Surrogate-model predictions

film of Ti3AlN (111) [Pm-3m] on MgNb2O6 (100) [Pbcn]
functional: ML-estimated r2SCAN+rVV10
remark: this method failed a lab check: work of separation
work of separation: 1.62 J/m²

P-6m2 GaSe(0001) on P63/mmc TlInS2(0001)
functional: ML-estimated r2SCAN+rVV10
work of separation: 0.21 J/m²

P6/mmm TiB2(10-12) on P63/mmc NiAs(10-10)
functional: ML-estimated r2SCAN+rVV10
work of separation: 2.58 J/m²

film of ZrSi (010) [Cmcm] on ZrCoBi (100) [F-43m]
functional: ML-estimated r2SCAN+rVV10
remark: this method failed a lab check: work of separation
work of separation: 2.69 J/m²

Pnma NiGe(001) on P-3m1 ZrTe2(0001)
functional: ML-estimated r2SCAN+rVV10
work of separation: 0.61 J/m²

film of Y2BiO2 (001) [I4/mmm] on Ti5Si3 (10-10) [P63/mcm]
functional: ML-estimated r2SCAN+rVV10
work of separation: 2.52 J/m²

film of NiSi (111) [Pnma] on Be (0001) [P63/mmc]
functional: ML-estimated r2SCAN+rVV10
work of separation: 3.16 J/m²

film of Ti (10-10) [P63/mmc] on ScAlN2 (010) [Pmc21] [wurtzite (10-10)]
functional: ML-estimated r2SCAN+rVV10
remark: this method failed a lab check: work of separation
work of separation: 2.91 J/m²